Estimated by a model fitted to DFT

BiTi8O7(010) [Cmmm] on MoTe2(0001) [P6_3/mmc]
functional: ML-predicted r²SCAN+rVV10
remark: this method failed a lab check: work of separation
interface separation energy: 0.67 J m-2

NbPd3(001) [I4/mmm] on Ta2Se(001) [P4/nmm]
functional: ML-predicted r²SCAN+rVV10
interface separation energy: 1.39 J m-2

Fd-3m YPt2(110) on Fd-3m ZrW2(110)
functional: ML-predicted r²SCAN+rVV10
interface separation energy: 5.12 J m-2

Fm-3m Co2FeAl(111) on P63/mmc ZrNi3(10-10)
functional: ML-predicted r²SCAN+rVV10
interface separation energy: 4.2 J m-2

Ni3Se2(10-11) [R32] on HgPo(110) [Fm-3m]
functional: ML-predicted r²SCAN+rVV10
interface separation energy: 0.99 J m-2

NbN(100) [Fm-3m] on ZrGeO4(001) [I4_1/a]
functional: ML-predicted r²SCAN+rVV10
remark: this method failed a lab check: work of separation
interface separation energy: 1.36 J m-2

TlBr(100) [Pm-3m] on Cu3TaSe4(100) [P-43m]
functional: ML-predicted r²SCAN+rVV10
interface separation energy: 0.54 J m-2

Ba4Sb2O(001) [I4/mmm] on ZrO2(100) [Pca2_1]
functional: ML-predicted r²SCAN+rVV10
interface separation energy: 0.91 J m-2